Estimates for ideal, clean interfaces

Crystal; Functional; Remark; Work of separation W_sep [J m-2]
cubic ScAl3(111)/cubic NiAl(110) interface; ML-estimated r2SCAN+rVV10; -; 2.75
W(110) on PdSi(011) (MnP structure); ML-estimated r2SCAN+rVV10; this method has passed no lab check, and failed one on pairs that react; 3.83
trigonal GeO2(10-10)/rhombohedral InF3(01-12) interface; ML-estimated r2SCAN+rVV10; -; 2.46
rhombohedral ZnSnO3(11-20)/cubic SiGe(110) interface; ML-estimated r2SCAN+rVV10; -; 2.59
I4/mcm Ir3Si(001) on Fm-3m TbN(100); ML-estimated r2SCAN+rVV10; this method failed a lab check: work of separation; 2.83
tetragonal W2B(101)/cubic AlSb(110) interface; ML-estimated r2SCAN+rVV10; this method failed a lab check: work of separation; 2.6
tetragonal FeNi(100)/cubic CoSi2(110) interface; ML-estimated r2SCAN+rVV10; -; 3.77
cubic YMg(110)/cubic TbHg(111) interface; ML-estimated r2SCAN+rVV10; -; 2.07
tetragonal Ba2CaWO6(001)/rhombohedral CuRhO2(10-11) interface; ML-estimated r2SCAN+rVV10; -; 1.15
trigonal HfTe2(0001)/cubic TbHg(111) interface; ML-estimated r2SCAN+rVV10; -; 1.5
cubic GaP(100)/monoclinic Lu2Si2O7(110) interface; ML-estimated r2SCAN+rVV10; -; 1.01
Fm-3m KI(100) on I41/amd TbAsO4(110); ML-estimated r2SCAN+rVV10; -; 0.33
6H SiC(10-10) on P42/mnm MgF2(110); ML-estimated r2SCAN+rVV10; -; 0.89
cubic Pd3Sn(100)/cubic Ir(110) interface; ML-estimated r2SCAN+rVV10; -; 4.19
orthorhombic Zn2SnO4(100) [spinel (110)]/hexagonal CrSi2(10-10) interface; ML-estimated r2SCAN+rVV10; -; 2.58
hexagonal Ho(0001)/rhombohedral KLaO2(0001) interface; ML-estimated r2SCAN+rVV10; this method failed a lab check: work of separation; 0.6
I4/mmm La2BiO2(103) on Fm-3m HoS(100); ML-estimated r2SCAN+rVV10; -; 1.33
tetragonal NbRu(101)/trigonal IrGe4(10-11) interface; ML-estimated r2SCAN+rVV10; -; 3.38
Pnma Ni2Si(100) on R-3c IrF3(10-14); ML-estimated r2SCAN+rVV10; this method failed a lab check: work of separation; 2.85
Ni(001) in contact with LaAlO3(10−14); ML-estimated r2SCAN+rVV10; this method failed a lab check: a work of adhesion's change between two substrates; 1.63
hexagonal Be(0001)/cubic K(110) interface; ML-estimated r2SCAN+rVV10; -; 1.16
cubic Co2MnAl(100)/orthorhombic AuSn4(010) interface; ML-estimated r2SCAN+rVV10; -; 2.6
hexagonal ZrB2(0001)/cubic ZrRh3(111) interface; ML-estimated r2SCAN+rVV10; -; 5.61
Fd-3m ZrW2(100) on P4/nmm BiOF(001); ML-estimated r2SCAN+rVV10; this method failed a lab check: work of separation; 1.42